Formula & Symmetry & Method & Cohesive energy [eV/atom] \\
\hline
HfZrGa8C8 & P-3m1 & ML-DFT-r2SCAN & 5.3 \\